Estimates, from a fitted model

Columns: ML-estimated volume per atom [Å³]; ML-estimated heat of formation [eV/atom]; ML-estimated highest zone-center phonon frequency [cm⁻¹]; ML-estimated melting point [kelvin]; ML-estimated thermal conductivity [W m⁻¹ K⁻¹]
NdCa2Ni0.9Pd0.1 30.9, -0.20, 190, 884, 8
diiodine trioxide 18.17, -0.36, 720, 614, 1.9
CsMoO6Te 16.21, -1.8, 1000, 1130, 1.4
AlK5O4 18.44, -2.0, 620, 1209, 1.7
AlLi2Ti 16.10, -0.19, 420, 1060, 20
TiH0.8F0.7 9.54, -1.6, 1200, 1345, 7.0
Pnma LiAlS3N4O6 14.53, -1.0, 1500, 586, 2.6
Br6FeH12O6Pt 14.53, -0.9, 2600, 471, 1.7
AgZn2H2C3N3O 13.82, -0.16, 3000, 666, 1.1
CeCsP2Zn 28.2, -1.0, 310, 1481, 1.5
Cs2Be3ZnBr10 31.2, -1.5, 550, 665, 0.53
Na2WS1.7O0.3F4 17.48, -2.3, 830, 700, 1.0
S4Sc2Sn 21.8, -1.6, 350, 1531, 1.8
HfPtSi0.95Sn0.05 16.19, -1.1, 370, 2170, 4.9
NbBa5C3NBr5 28.3, -1.5, 1200, 1217, 0.9
CsSi2Tm2 29.1, -0.55, 340, 1559, 2.3
MoAsH7C6O2 11.22, -0.22, 3000, 554, 2.6
AsP5 19.95, -0.03, 470, 884, 13
SiH9Cl1.8O4Br0.2 (P-1, No. 2) 11.87, -1.1, 3200, 340, 1.2
Li4Au6Se5 20.0, -0.53, 300, 972, 1.3
C2K3MnN9O 15.87, -0.26, 2300, 744, 2.0
SrBr2O6 16.37, -0.8, 830, 776, 1.6
Fe2La 18.41, 0.00, 240, 1260, 8
Ga2Ge2H2O5S 14.84, -1.5, 1800, 892, 2.1